Values estimated by a neural network for real and hypothetical materials (not simulated directly).

SrHfO3/K0.5Ag0.5SbO3 on K0.5Ag0.5SbO3(001) by an ML model of a dielectric-dependent hybrid + spin-orbit coupling (remark: this method failed a lab check) -> ΔEc (K0.5Ag0.5SbO3 relative to SrHfO3) -4.04 eV
La0.5Bi0.5Al0.25Sc0.75O3/KxNa1−xNbO3 (x = 0.5) interface, pseudomorphic on BaSn0.5Ge0.5O3(001) by an ML model of a dielectric-dependent hybrid + spin-orbit coupling (remark: this method failed a lab check) -> ΔEc (K0.5Na0.5NbO3 relative to La0.5Bi0.5Al0.25Sc0.75O3) -1.49 eV